Estimated by a model fitted to DFT

compound	theory	remark	result
LaPd3(100) [Pm-3m]/Mo3B2(201) [P4/mbm] stack	ML-r2SCAN+rVV10	-	work per unit area to separate the interface into two free surfaces 3.72 J/m2
Ca(001) on TaSi2(10−11) (C40 structure)	ML-r2SCAN+rVV10	this method has passed no lab check, and failed one on pairs that react	reversible work per unit area to separate the interface into two free surfaces 2.05 J/m2
Pnma ZrGe(001) on F-43m BAs(111)A	ML-r2SCAN+rVV10	this method failed a lab check: work of separation	work per unit area to separate the interface into two free surfaces 1.94 J/m2
NdZn(111) [Pm-3m]/Ag(111) [Fm-3m] stack	ML-r2SCAN+rVV10	-	work per unit area to separate the interface into two free surfaces 2.24 J/m2
Fm-3m LaS(100) on Pm-3m VIr3(100)	ML-r2SCAN+rVV10	-	work per unit area to separate the interface into two free surfaces 2.68 J/m2
LaPb3(100) [Pm-3m]/Co2MnGa(111) [Fm-3m] stack	ML-r2SCAN+rVV10	-	work per unit area to separate the interface into two free surfaces 2.68 J/m2
YCu5(10-10) [P6/mmm]/MoTe2(0001) [P6_3/mmc] stack	ML-r2SCAN+rVV10	this method failed a lab check: work of separation	work per unit area to separate the interface into two free surfaces 1.16 J/m2
Im-3m Na(100) on Fm-3m Yb(100)	ML-r2SCAN+rVV10	-	work per unit area to separate the interface into two free surfaces 0.72 J/m2
CaO2H2(0001) [P-3m1]/SrF2(111) [Fm-3m] stack	ML-r2SCAN+rVV10	-	work per unit area to separate the interface into two free surfaces 0.39 J/m2
Pm-3m LaPd3(111) on Pnnm CuSe2(001)	ML-r2SCAN+rVV10	-	work per unit area to separate the interface into two free surfaces 2.22 J/m2
ZrGe2(010) [Cmcm]/BaTiO3(010) [Amm2] stack	ML-r2SCAN+rVV10	this method failed a lab check: work of separation	work per unit area to separate the interface into two free surfaces 1.58 J/m2
P42/mcm AgTaF6(001) on Fm-3m NaI(100)	ML-r2SCAN+rVV10	-	work per unit area to separate the interface into two free surfaces 0.55 J/m2